Surrogate-model predictions

With surrogate DFT-HSE06, we obtain for interstitial H complexed with interstitial Be (H_i–Be_i) in gallium nitride a binding energy (positive if they attract) (Fermi level at the valence band's top) of -0.73 eV.

With estimated DFT-HSE06, we obtain for a Cl-for-Si substitution complexed with a Cl-for-Si substitution (ClSi–ClSi) in 4H-silicon carbide (space group No. 186) a binding energy (positive if they attract) (Cl_Si(+1) + Cl_Si(+1) → Cl_Si–Cl_Si(+2)) of 1.09 eV.

With ML-predicted DFT-HSE06, we obtain for the O self-interstitial complexed with a Hf vacancy (O_i–V_Hf) in monoclinic ordered Hf0.5Zr0.5O2 (space group No. 7) (an ordered alloy) a binding energy (positive if they attract) (v_Hf(-1) + O_i(0) → v_Hf–O_i(-1)) of 1.93 eV.

Calculations on interstitial K complexed with a Te-for-O substitution (K_i–Te_O) in α-quartz silica with ML-predicted DFT-HSE06 yield a binding energy (positive if they attract) (Te_O(+1) + K_i(+1) → Te_O–K_i(+2)) of -0.53 eV.